| Compound | Space group | Method | Debye temperature θD [K] |
|---|---|---|---|
| cubic AsCrMn | F-43m | ML-r²SCAN | 326 |
| orthorhombic Al7Si17Ti12 | Amm2 | ML-r²SCAN | 704 |
| triclinic I2N3S2V | P-1 | ML-r2SCAN+rVV10 | 168 |
| orthorhombic La2MnN3 | Immm | ML-r²SCAN | 476 |